Surrogate-model predictions

ML-estimated HSE predicts that a vacancy on the hafnium sublattice next to a vacancy on the hafnium sublattice (V_Hf–V_Hf) in monoclinic hafnium oxide [P2₁/c, monoclinic] (remark: shallow levels aren't counted) has a (3-/4-) charge transition level above the VBM of 2.26 eV.
ML-HSE gives a manganese substitutional on aluminum next to interstitial hydrogen (Mn_Al–Hᵢ) in wurtzite aluminum nitride (remark: shallow levels aren't counted) a (+/0) charge transition level above the VBM of 1.53 eV.
ML-predicted HSE gives a magnesium substitutional on silicon next to a tin substitutional on silicon (Mg_Si–Sn_Si) in β-silicon nitride [P6₃/m, hexagonal] (remark: shallow levels aren't counted) a (0/-) charge transition level above the VBM of 0.83 eV.
ML-estimated HSE gives a tungsten substitutional on zirconium next to an yttrium substitutional on zirconium (W_Zr–Y_Zr) in monoclinic zirconia [P2₁/c, monoclinic] (remark: shallow levels aren't counted) a (+/0) charge transition level above the VBM of 3.16 eV.
ML-predicted HSE predicts that a gallium substitutional on oxygen next to a niobium substitutional on tin (Ga_O–Nb_Sn) in cassiterite (tin dioxide) (remark: shallow levels aren't counted) has a (+/0) charge transition level above the VBM of 1.91 eV.
ML-predicted HSE gives a tantalum substitutional on tungsten next to a tantalum substitutional on tungsten (Ta_W–Ta_W) in 2H-tungsten diselenide (remark: shallow levels aren't counted) a (-/2-) charge transition level above the VBM of 0.4 eV.
ML-HSE gives a sulfur substitutional on oxygen next to a scandium substitutional on hafnium (S_O–Sc_Hf) in ordered Hf₀.₅Zr₀.₅O₂ [Pc, monoclinic] (ordered arrangement of the alloy atoms) (remark: shallow levels aren't counted) a (+/-) charge transition level above the VBM of 2.37 eV.
estimated HSE gives a zirconium substitutional on aluminum next to interstitial chlorine (Zr_Al–Clᵢ) in α-alumina [R-3c, rhombohedral] (remark: shallow levels aren't counted) a (0/-) charge transition level above the VBM of 6.59 eV.
ML-predicted HSE gives a magnesium substitutional next to interstitial carbon (Mg_Ge–Cᵢ) in germanium-I (remark: shallow levels aren't counted) a (0/-) charge transition level above the VBM of 0.28 eV.
ML-estimated HSE gives a sulfur substitutional next to interstitial lithium (S_Si–Liᵢ) in diamond cubic silicon (remark: shallow levels aren't counted) a (+/0) charge transition level above the VBM of 1.05 eV.
ML-predicted HSE predicts that B on C's site next to interstitial N in 4H-SiC [P63mc] (remark: shallow levels aren't counted) has a (+/0) charge transition level above the VBM of 1.32 eV.
surrogate HSE gives a lanthanum substitutional on gallium next to a vacancy on the oxygen sublattice (La_Ga–V_O) in β-gallium oxide (remark: shallow levels aren't counted) a (2+/0) charge transition level above the VBM of 3.02 eV.
estimated HSE predicts that an indium substitutional on gallium next to a vacancy on the gallium sublattice (In_Ga–V_Ga) in α-gallium nitride (remark: shallow levels aren't counted) has a (0/-) charge transition level above the VBM of 1.39 eV.
surrogate HSE gives Ta on In's site next to Zn on In's site in bixbyite In2O3 [Ia-3] (remark: shallow levels aren't counted) a (2+/+) charge transition level above the VBM of 0.21 eV.
ML-HSE predicts that a germanium substitutional on boron next to a vacancy on the boron sublattice (Ge_B–V_B) in c-boron nitride (remark: shallow levels aren't counted) has a (+/0) charge transition level above the VBM of 1.21 eV.
estimated HSE gives As on Si's site next to Li on Si's site in alpha-quartz SiO2 [P3221] (remark: shallow levels aren't counted) a (2-/4-) charge transition level above the VBM of 6.85 eV.
surrogate HSE gives interstitial Co next to interstitial O in hexagonal La2O3 [P-3m1] (remark: shallow levels aren't counted) a (0/-) charge transition level above the VBM of 2.79 eV.